ML-r2SCAN with HSE06 band edges gives the La_Sr defect in F₅SrY (space group C2/c) (under the most favorable growth conditions for the defect) (remark: further charges may be stable) a defect formation energy at mid-gap of -2.48 eV.

ML-r2SCAN+rVV10 with HSE06 band edges predicts that Br on Se's site in AgGaP2Se6 (space group P-31c) (in the growth that favours it most) (remark: further charges may be stable) has a defect formation energy at mid-gap of 1.15 eV.

ML-r2SCAN with HSE06 band edges gives Be vacancy in CdBeS2 (space group Pna21) (in the growth that favours it most) (remark: further charges may be stable) a defect formation energy at mid-gap of 1.40 eV.

an ML model of the study of a defect (r2SCAN, against HSE06's band edges) gives Fe on Al's site in CuZnAl2Si3BN8 (space group Pc) (remark: further charges may be stable) a defect formation energy E_f (EF at midgap, most favorable chemical potentials) of 0.16 eV.

ML-r2SCAN+rVV10 with HSE06 band edges gives the Li_Zn defect in S₃SeZn₄ (space group Pmn2₁) (under the most favorable growth conditions for the defect) (remark: further charges may be stable) a defect formation energy at mid-gap of -0.13 eV.

ML-r2SCAN with HSE06 band edges gives the F_O defect in NbO₄Y (space group C2/c) (under the most favorable growth conditions for the defect) (remark: further charges may be stable) a defect formation energy at mid-gap of -0.51 eV.

an ML model of the study of a defect (r2SCAN, against HSE06's band edges) gives the Taᵢ defect in Ge₃O₄ (space group P4₂/mbc) (remark: further charges may be stable) a defect formation energy E_f (EF at midgap, most favorable chemical potentials) of 5.43 eV.

ML-r2SCAN with HSE06 band edges gives the N_O defect in orthorhombic O₁₂Sc₂W₃ (under the most favorable growth conditions for the defect) (remark: further charges may be stable) a defect formation energy at mid-gap of 3.03 eV.

ML-r2SCAN+rVV10 with HSE06 band edges gives the Mg_Ga defect in Al₂As₃Ga (space group Cc) (under the most favorable growth conditions for the defect) (remark: further charges may be stable) a defect formation energy at mid-gap of 0.26 eV.

ML-r2SCAN with HSE06 band edges predicts that the Va_Cu defect in AlCuSSe (space group Cc) (under the most favorable growth conditions for the defect) (remark: further charges may be stable) has a defect formation energy at mid-gap of -0.47 eV.

an ML model of the study of a defect (r2SCAN, against HSE06's band edges) predicts that the Hᵢ defect in tetragonal InLiO₂ (remark: further charges may be stable) has a defect formation energy E_f (EF at midgap, most favorable chemical potentials) of 0.19 eV.

ML-r2SCAN+rVV10 with HSE06 band edges predicts that the Sb_Ge defect in GeS (space group Pnma) (under the most favorable growth conditions for the defect) (remark: further charges may be stable) has a defect formation energy at mid-gap of 0.71 eV.

ML-r2SCAN+rVV10 with HSE06 band edges gives In on Cu's site in Cu2In2Se3S (space group C2) (in the growth that favours it most) (remark: further charges may be stable) a defect formation energy at mid-gap of 0.49 eV.

ML-r2SCAN with HSE06 band edges gives the Tm_Sm defect in BO₅SiSm (space group P3₁) (under the most favorable growth conditions for the defect) (remark: further charges may be stable) a defect formation energy at mid-gap of 0.30 eV.

an ML model of the study of a defect (r2SCAN, against HSE06's band edges) gives the Pdᵢ defect in Ga₃InO₆ (space group P1̄) (remark: further charges may be stable) a defect formation energy E_f (EF at midgap, most favorable chemical potentials) of 2.71 eV.

ML-r2SCAN with HSE06 band edges gives Al vacancy in CaAl2S4 (space group Fddd) (in the growth that favours it most) (remark: further charges may be stable) a defect formation energy at mid-gap of 1.80 eV.

ML-r2SCAN with HSE06 band edges gives the Va_Ba defect in Ba₂Ga₆Se₁₁ (space group Pnnm) (under the most favorable growth conditions for the defect) (remark: further charges may be stable) a defect formation energy at mid-gap of 0.39 eV.

ML-r2SCAN with HSE06 band edges predicts that Cl on O's site in Mg2SiO4 (space group Fd-3m) (in the growth that favours it most) (remark: further charges may be stable) has a defect formation energy at mid-gap of 3.36 eV.

an ML model of the study of a defect (r2SCAN, against HSE06's band edges, with one trapped carrier's self-interaction removed) predicts that the P_Si defect in CSi (space group F4̄3m) (remark: further charges may be stable) has a defect formation energy E_f (EF at midgap, most favorable chemical potentials) of -0.39 eV.

ML-r2SCAN with HSE06 band edges gives the Ti_Hf defect in GeHf₃O₈ (space group I4̄2m) (under the most favorable growth conditions for the defect) (remark: further charges may be stable) a defect formation energy at mid-gap of 0.55 eV.

ML-r2SCAN with HSE06 band edges predicts that P on Se's site in Cu2SiSe3 (space group Cc) (in the growth that favours it most) (remark: further charges may be stable) has a defect formation energy at mid-gap of 0.43 eV.

ML-r2SCAN+rVV10 with HSE06 band edges predicts that the Sc_Cu defect in P-Cu₂MoS₄ (under the most favorable growth conditions for the defect) (remark: further charges may be stable) has a defect formation energy at mid-gap of 3.10 eV.

ML-r2SCAN+rVV10 with HSE06 band edges gives the Va_Po defect in NbPo₄Rb₃ (space group I4̄3m) (under the most favorable growth conditions for the defect) (remark: further charges may be stable) a defect formation energy at mid-gap of 1.79 eV.

ML-r2SCAN+rVV10 with HSE06 band edges gives the Ga_S defect in Ge₂SSe (space group P2₁/m) (under the most favorable growth conditions for the defect) (remark: further charges may be stable) a defect formation energy at mid-gap of 1.55 eV.